ML estimates for known or invented materials.

Calculations on RbB₄CN₃ (#63) with ML-HSE06 hybrid DFT yield a predicted band gap of 2.2 eV.
Calculations on CaRu₂H₆ (#227) with ML-HSE06 hybrid DFT yield a predicted band gap of 2.0 eV.
Calculations on La₅Th₃As₃Rh₇Se₄ (#148) with ML-HSE06 hybrid DFT yield a predicted band gap of 0.0 eV.
With ML-HSE06 hybrid DFT, we obtain for CeCd₂NbO₆ (#14) a predicted band gap of 1.9 eV.
Calculations on Cu2CdGe3S8 (P1) with ML-HSE06 hybrid DFT yield a predicted band gap of 2.2 eV.
With ML-HSE06 hybrid DFT, we obtain for C20H18P2O2S2 (P-1) a predicted band gap of 4.0 eV.
With ML-HSE06 hybrid DFT, we obtain for LaNdRhIrO6 (R3) (remark: 4f levels left out) a predicted band gap of 2.3 eV.
Calculations on KAuMnO₄ (#128) with ML-HSE06 hybrid DFT yield a predicted band gap of 2.4 eV.
Calculations on Pt₂GeTe (#15) with ML-HSE06 hybrid DFT yield a predicted band gap of 0.0 eV.
Calculations on RbNa₂PSe₄ (#114) with ML-HSE06 hybrid DFT yield a predicted band gap of 2.4 eV.
Calculations on BaIn₈BiAs₆ (#215) with ML-HSE06 hybrid DFT yield a predicted band gap of 0.0 eV.
Calculations on NaNbVGaSe₄ (#157) with ML-HSE06 hybrid DFT yield a predicted band gap of 0.4 eV.
With ML-HSE06 hybrid DFT, we obtain for SnAs4Se6S (P4/m) a predicted band gap of 1.3 eV.
Calculations on Al₇TcSi₇O₂₄(ClO₄) (#1) with ML-HSE06 hybrid DFT yield a predicted band gap of 2.8 eV.
Calculations on RbSmSe2 (R-3m) with ML-HSE06 hybrid DFT (remark: 4f levels left out) yield a predicted band gap of 2.7 eV.
With ML-G0W0 with spin-orbit coupling, we obtain for Ca2InTaO6 (Fm-3m) a predicted band gap of 6.1 eV.
Calculations on Mg₈Zn₂Te₆As₆S₁₃ (#166) with ML-GW (G0W0 from HSE06) yield a predicted band gap of 1.6 eV.
With ML-HSE06 hybrid DFT, we obtain for Sr₂GaRh₃ (#64) a predicted band gap of 0.0 eV.
Calculations on Rb₄Cu₂AgIF₆ (#115) with ML-HSE06 hybrid DFT yield a predicted band gap of 2.5 eV.
With ML-HSE06 hybrid DFT, we obtain for hexagonal perovskite Ba₅Ta₄O₁₅ a predicted band gap of 4.6 eV.
With ML-G0W0 with spin-orbit coupling, we obtain for CsTa(VO₄)₂ (#164) a predicted band gap of 4.9 eV.
Calculations on La₃TlTeSeO₁₂ (#18) with ML-HSE06 hybrid DFT yield a predicted band gap of 3.3 eV.
With ML-HSE06 hybrid DFT, we obtain for KRb₂GaB₂Se₆ (#88) a predicted band gap of 3.2 eV.
Calculations on ScIn₂N₃ (#164) with ML-HSE06 hybrid DFT yield a predicted band gap of 2.1 eV.
With ML-HSEsol, we obtain for Ba₅O₂(AsO₃)(AsO₄) (#1) a predicted band gap of 4.0 eV.
Calculations on FrBaPaCdS₅ (#5) with ML-HSE06 hybrid DFT yield a predicted band gap of 2.8 eV.
Calculations on V(SO₄)₂ (#1) with ML-HSE06 hybrid DFT yield a predicted band gap of 2.5 eV.
With ML-HSE06 hybrid DFT, we obtain for Ba₂Ga₂Bi₂As (#156) a predicted band gap of 0.0 eV.
With ML-HSE06 hybrid DFT, we obtain for CuGaAlF7 (P-1) a predicted band gap of 3.6 eV.
Calculations on Ca₂TaF₈ (#62) with ML-HSE06 hybrid DFT yield a predicted band gap of 2.5 eV.
Calculations on Na₂HfNbSi₂O₈(PO₄) (#9) with ML-HSE06 hybrid DFT yield a predicted band gap of 4.9 eV.
With ML-HSE06 hybrid DFT, we obtain for BiNiCrO₆ (#102) a predicted band gap of 1.0 eV.